# Predictions of a model fitted to DFT for real and hypothetical materials

[ML-r2SCAN+rVV10] amorphous Zr0.72Bi0.23Al0.05O1.86 (remark: a learned potential made the glass): density = 6.2 g/cm³
[ML-r2SCAN+rVV10] monolayer BiOBr on PtTe2: unrelaxed work of separation = 0.2 J/m²
[ML-r2SCAN+rVV10 with HSE06 band edges] AlSb(111)B/SrWO4(001) stack: valence offset (film less substrate) = 4.7 eV
[ML-r2SCAN+rVV10] Hf10Ta2Sr4HgSi8Te4 (Cmmm): bulk modulus = 79 GPa
[an ML model of a learned potential] amorphous Si0.63Al0.37O1.81: density = 2.4 g/cm³
[ML-r2SCAN] OsB2 on Si(110): interface energy = 1.1 J/m²
[ML-r2SCAN+rVV10] amorphous Hf41Nb28Ti20Ba11 oxide (remark: a learned potential made the glass): density = 6.4 g/cm³
[ML-r2SCAN] amorphous silicon gallium aluminum oxynitride (Si0.55Ga0.38Al0.07O1.497N0.185) (remark: a learned potential made the glass): estimated gap with tail states = 3.3 eV
[ML-r2SCAN with HSE06 band edges] HfGe2/3C-SiC(001) metal-semiconductor junction (remark: this method failed a lab check): electron barrier = 0.4 eV
[ML-HSE06] Fr3Sr2F7 (francium strontium fluoride) (I4/mmm): formation energy = -3.3 eV per atom
[an ML model of the study of adsorption in HSE06+D4 (starting from r2SCAN's structures)] SrCu3Al2 intermetallic (Pnma), (100)-oriented surface: adsorption energy of N by HSE06+D4 = -1.0 eV
[ML-r2SCAN with HSE06 band edges] Zn2Sn2AsP3 (C2), C on As's site, in the growth that favours it most (remark: further charges may be stable): formation energy with Fermi level in mid gap = 2.3 eV